glassy SiTaOx (Si:Ta = 92:8) by ML-r2SCAN+rVV10 (remark: a learned potential made the glass) → density 2.63 g/cm³
TiRh₃/CdSe(0001) Schottky contact by ML-r2SCAN → interface energy 0.60 J/m²
glassy Al₀.₄₈Si₀.₂₉Mg₀.₂₃Ox by ML-r2SCAN (remark: a learned potential made the glass) → formation energy -3.02 eV/atom
tantalum digermanide (TaGe₂) [Fddd], (101)-oriented surface by ML-r2SCAN → work function 4.51 eV
YMnAl2 [Cmcm], neutral Mn vacancy, Mn-rich by ML-r2SCAN → defect formation energy 1.47 eV
VSn2 on 6H-SiC(0001) by ML-r2SCAN → interface energy 1.60 J/m²
glassy Sn₀.₅₈Si₀.₂₄Hf₀.₀₉In₀.₀₉Ox by ML-r2SCAN+rVV10 (remark: a learned potential made the glass) → density 5.82 g/cm³
Fe₁₆Pa₂Si₁₀O₄₃ [R3] by ML-r2SCAN → bulk modulus 161 GPa
glassy Nb₀.₅₂Zr₀.₁₉Ca₀.₁₆Bi₀.₁₃Ox by ML-r2SCAN with HSE06's shift (remark: a learned potential made the glass; this method failed a lab check) → estimated Tauc gap 4.15 eV
LaLuO3/Ba0.5Sr0.5Hf0.25Sn0.75O3 on KTaO3(001) by an ML model of a dielectric-dependent hybrid + spin-orbit coupling (remark: this method failed a lab check) → hole barrier from the first layer into the second 1.17 eV
C2/c Pd5B2(201) on R-3m Bi2Te2Se(0001) by ML-r2SCAN+rVV10 (remark: this method failed a lab check) → work of separation 1.14 J/m²
zinc chloride (ZnCl₂) [Pa-3] by ML-r2SCAN+U and HSE06 → static permittivity 11.3
graphite/phosphorene monolayer junction by ML-r2SCAN+rVV10 with HSE06 band edges (remark: this method failed a lab check) → electron barrier 0.74 eV
CuAu(101)/K-terminated KMgF₃(001) stack by ML-r2SCAN+rVV10 (remark: this method failed a lab check) → work of separation 0.33 J/m²
Zr₃In/6H-SiC(0001) Schottky contact by ML-r2SCAN with HSE06 band edges (remark: this method failed a lab check) → electron barrier 0.74 eV
glassy In₀.₅₈Ge₀.₂₂Si₀.₂Ox by ML-r2SCAN+rVV10 (remark: a learned potential made the glass) → density 5.43 g/cm³
Ag(001) on Zr-ended CaZrO3(010) (orthorhombic perovskite structure) by ML-r2SCAN+rVV10 with HSE06 band edges → electron barrier 2.21 eV
Mo₂N(001) (I4₁/amd) deposited on SrO(100) (Fm-3m) by ML-r2SCAN+rVV10 with HSE06 band edges (remark: this method failed a lab check) → electron barrier 1.16 eV
Sn₅Tl₄S₁₂ [P-1], neutral vacancy on the Tl sublattice, Tl-rich growth conditions by ML-r2SCAN+rVV10 → defect formation energy 1.99 eV
a-Si₀.₉Ac₀.₁O₁.₉₅–Si interface by ML-r2SCAN with hybrid band edges (remark: a learned potential made the glass; this method failed a lab check) → electron barrier 2.70 eV
RhCoP [P4/nmm] by ML-HSE06 → estimated band gap 0.00 eV
TaKN₂ [C2/c] by ML-r2SCAN+rVV10 → energy of formation -1.06 eV per atom
IrCa₂LiO₆ [P2₁/c], (11-1)-oriented surface by ML-r2SCAN → work function 5.22 eV
Li₂Ge₁₁P₂S₂₀ [P2₁] by ML-GW (G0W0 from r2SCAN) → estimated band gap 3.45 eV
CuLaBaSe₃ [Pnma] by ML-HSEsol → estimated band gap 1.84 eV
CaAgAs [P4/nmm], (100) surface by ML-r2SCAN → ionization potential 3.53 eV
C₁₈H₂₂CoN₄O₁₆ [P-1] by ML-r2SCAN+rVV10 → mean electron mass 6.4 electron masses
Zn₂₅Hf₂₁Ce [R-3m] by ML-r2SCAN → plasma frequency 2.12 eV
R-3m RbHoS2(0001) on R-3m Ba3As2O8(01-15) by ML-r2SCAN+rVV10 (remark: this method failed a lab check) → work of separation 0.27 J/m²
GdWN3 [Pna21], (110) surface, from the bulk band edges by ML-r2SCAN → ionization potential 5.33 eV
Pb(111) on YAlO3(010) (orthorhombic perovskite structure) by ML-r2SCAN+rVV10 with HSE06 band edges → electron barrier 3.70 eV
glassy Sn₀.₅₆In₀.₃₄Mg₀.₁Ox by ML-r2SCAN+rVV10 (remark: a learned potential made the glass) → Young's modulus 122 GPa